Estimates, from a fitted model

Columns: ML-estimated relative permittivity; ML-estimated Debye temperature [K]
Sr$_{3}$ZnNb$_{2}$O$_{9}$ (strontium zinc niobate) 46 401
TbBa$_{2}$La$_{0.0002}$Ce$_{0.0178}$SbO$_{6.04}$ 20 449
Ba$_{1.92}$Nd$_{0.04}$Hf$_{0.03}$Ce$_{0.01}$MgGe$_{2}$O$_{7}$ 9 374
PbHf$_{0.55}$Ti$_{0.45}$O$_{3}$ 340 293
BaSn(PtO3)3 10 302
NbVO$_{5}$ 22 438
Sr$_{0.81}$Mn$_{0.19}$F$_{2}$ 7.6 376
TbB$_{2}$As$_{3}$ 16 373
NaTi2GdO6 130 561
I$\bar{4}$3m Y$_{3}$Sb$_{5}$O$_{12}$ 13 338
Cd$_{2}$Ge$_{6.3}$Sn$_{0.7}$O$_{16}$ 9 413
P$\bar{3}$m1 NiCd$_{3}$H$_{6}$Cl$_{2}$O$_{6}$ 9 302
Sr4GdB3O10 11 408
double perovskite Nd$_{2}$MgIrO$_{6}$ 17 411
CaZrSiO$_{5}$ 19 565
Pmc2$_{1}$ CsPrNb$_{2}$O$_{7}$ 63 364